Approximate values from a learned model for known or invented materials (not first-principles results):

| Formula | Symmetry | Functional | Imaginary part of the interband dielectric function at 1.25 eV |
|---|---|---|---|
| tetragonal NpTa₂TiRh₃W | P4mm | ML-r2SCAN | 36.2 |
| orthorhombic Y₃Cu₄Si₄ | Immm | ML-r2SCAN | 17.0 |
| Na3Sc12In2GaO3 | Cmcm | ML-r2SCAN | 22.5 |
| monoclinic La₆PrSb₂P₄H | Pm | ML-r²SCAN+rVV10 | 6.3 |
| tetragonal Nb₆SbTe₂ | I4mm | ML-r2SCAN | 32.4 |
| monoclinic La₄Ca₂C | C2/m | ML-r2SCAN | 25.0 |
| tetragonal Rh₄Sn₅Ni | P4/mmm | ML-r2SCAN | 21.8 |
| hexagonal Nb₄CuC₃ | P6₃/mmc | ML-r2SCAN | 36.5 |